| compound | symmetry | case | method | remark | result |
|---|---|---|---|---|---|
| Cu(ClO<sub>4</sub>)<sub>2</sub> | R-3, #148 | at 300 K | ML-r²SCAN+rVV10 | - | isotopically pure lattice thermal conductivity 1.63 W/(m K) |
| Ta<sub>2</sub>CS<sub>2</sub> in bilayer form | - | - | ML-r²SCAN+rVV10 | this method failed a lab check | work of adhesion (W<sub>ad</sub>) 0.385 J/m2 |
| PtSi on top of diamond(111) | - | - | ML-r²SCAN with HSE06 band edges | this method failed a lab check | Schottky barrier Φ<sub>n</sub> 4.52 eV |
| GdFeO₃ (gadolinium orthoferrite) | R3̄, rhombohedral | gadolinium-site magnesium | ML-DD-RSH-CAM | further charges may be stable | charge-state transition level (-/0) referenced to the VBM 1.43 eV |
| LaGaO3 | Pnma | (031) surface | ML-r²SCAN | - | ionisation energy 6.34 eV |
| Ca<sub>2</sub>OS(001) surface | Pmmn, #59 | - | ML-r²SCAN | - | ionisation energy 4.60 eV |
| amorphous SiO<sub>2</sub>/HfO<sub>2</sub> stack with an oxide layer whose cations are 50% indium and 50% scandium | - | - | ML-r²SCAN | a learned potential made the glass; this method failed a lab check; the HfO2 is largely crystalline | ΔV<sub>th</sub> -0.121 V |
| Al4MoPt6C7 | Pmmm | - | ML-r²SCAN | - | heat of formation -0.21 eV per atom |
| VMnIrAl(211) surface | F-43m, #216 | - | ML-r²SCAN | - | surface energy σ 3.18 J/m2 |
| Y<sub>2</sub>RhZn<sub>2</sub>(10-1) surface | C2/c, #15 | - | ML-r²SCAN | - | WF 3.29 eV |
| Ba<sub>0.5</sub>Ca<sub>0.5</sub>TiO<sub>3</sub>/K<sub>0.5</sub>Ag<sub>0.5</sub>Nb<sub>0.25</sub>Sb<sub>0.75</sub>O<sub>3</sub> interface grown on PbSnO<sub>3</sub>(001) | - | - | an ML model of a dielectric-dependent hybrid + spin-orbit coupling | this method failed a lab check | electron barrier from the first layer into the second layer -0.92 eV |
| Ga<sub>2</sub>NbO<sub>5</sub> | P2/c, #13 | - | ML-r²SCAN | - | heat of formation -2.31 eV per atom |